These notes report only estimates from a machine-learned model of what the named methods would give, not calculations or measurements. Some random noise has been added.

As for Au(001) on NaCl(001) (rock salt structure) with a sheet density of 6.5e14 C atoms per cm² trapped beneath the film (remark: this method failed a lab check: a work of adhesion's change between two substrates), the relaxed work of separation with estimated r2SCAN+rVV10 comes out at about 0.3 J/m2.
In the estimated r2SCAN+rVV10 description of Au(111) on FeSi-type CoSi(110) with an amount of S equivalent to 0.64 ML trapped beneath the film (remark: this method has passed no lab check, and failed one on pairs that react), the work of separation (relaxed separated slabs minus the joined interface, per unit area, with the impurity on its preferred side) is about 0.7 J/m².
As for Bi(0001) on CoSi2(110) (fluorite structure) with Mn at a dose of 9.2e14 cm^-2 where the two meet (remark: this method has passed no lab check, and failed one on pairs that react), the relaxed work of separation with estimated r2SCAN+rVV10 comes out at 1.4 J/m².
The estimated r2SCAN prediction for the dopant segregation energy of the In-on-Si substitution at the interface between amorphous Ta0.6Si0.4O2.3 and Si(001) (remark: an idealized interface; a learned potential made the glass) is -0.49 eV.
